Machine-learning estimates for possibly hypothetical materials

RaSr2P2 (P-3m1, trigonal) was studied in ML-r2SCAN+rVV10 shifted to the HSE06 gap, where its index of refraction at 589 nm for light polarized perpendicular to the c-axis equals 2.92.